film of Sr2B2O5(100) on BaWO4(001); ML-r²SCAN+rVV10 (remark: this method failed a lab check); work of separation: 0.86 J/m²
film of hexagonal Si3N4(11-20) on Ba2ZrO4(110); ML-r²SCAN+rVV10 (remark: this method failed a lab check); work of separation: 2.48 J/m²
film of Nd(0001) on Er(0001); ML-r²SCAN+rVV10 (remark: this method failed a lab check); work of separation: 2.20 J/m²
I41/a SrZnF4(001) on I-42d MgGeAs2(110); ML-r²SCAN+rVV10 (remark: this method failed a lab check); work of separation: 0.96 J/m²